These calculated values have been blurred a little, so none is exact.

We report the approximate HSE transition level above valence band (+2/+1) for the Mg_Si-P_Si associate in α-quartz SiO2 (remark: the host may rearrange around Mg_Si–P_Si(+2); the host may rearrange around Mg_Si–P_Si(+1)) as about 0.83 eV.
Within approximate r²SCAN, the transition level above valence band (+3/+2) for the S_C-C_i associate in 4H-SiC (remark: S_C–C_i(+3) is lower with its parts further apart; the host may rearrange around S_C–C_i(+3); S_C–C_i(+2) is lower with its parts further apart) comes to 0.62 eV.
Applied to F on O's site next to Hf on Al's site in rhombohedral LaAlO3 (R-3c), approximate PBE0 gives the transition level above valence band (+2/+1) as about 5.52 eV.
The approximate r²SCAN transition level above valence band (+2/+1) for the V_Zr-H_i associate in HfZrO4 (No. 7, atomically ordered alloy) (remark: the host may rearrange around v_Zr–H_i(+2); a lower state of v_Zr–H_i(+2) may be missing; the host may rearrange around v_Zr–H_i(+1)) is -0.25 eV.
If approximate HSE is used for the P_Se-Re_W associate in 2H-WSe2 (remark: at or just beyond a band edge in HSE06), the resulting transition level above valence band (0/-1) is about 1.67 eV.
The transition level above valence band (+2/+1) for the Au_Si-Bi_Si associate in diamond cubic Si (No. 227) (remark: at or just beyond a band edge in HSE06), according to approximate HSE, is about -0.35 eV.
Evaluating the transition level above valence band (+2/+1) for the As_Si-Se_Si associate in diamond cubic Si (No. 227) (remark: at or just beyond a band edge in HSE06) with approximate HSE gives -0.1 eV.
The approximate HSE value of the transition level above valence band (-1/-2) for vanadium substituting for Si paired with H in an interstitial position in 4H-SiC is 2.29 eV.
In the case of the Ga_Hf-Sc_Hf associate in HfZrO4 (No. 7, atomically ordered alloy) (remark: the host may rearrange around Ga_Hf–Sc_Hf(+1); a lower state of Ga_Hf–Sc_Hf(+1) may be missing; the host may rearrange around Ga_Hf–Sc_Hf(0)), the transition level above valence band (+1/0) from approximate HSE is about 0.42 eV.
[approximate r²SCAN] The transition level above valence band (0/-1) for the P_Se-Ta_W associate in 2H-WSe2 is 0.2 eV.
